Crystal  Symmetry  Case  Functional  Remark  Charge-state transition level (0/1+) referenced to the VBM [eV]
Sc$_3$ZnON$_3$  P1  O$_{\mathrm{N}}$  ML-r²SCAN with HSE06 band edges  further charges may be stable  2.17
β-AlF$_3$  -  Al$_{\mathrm{i}}$  ML-r²SCAN with HSE06 band edges  further charges may be stable  8.48
InAgTeSe  Cc  N$_{\mathrm{Te}}$  ML-HSE  further charges may be stable  0.01
MgCaSi  Pnma  v$_{\mathrm{Si}}$  ML-DD-RSH-CAM  further charges may be stable  0.22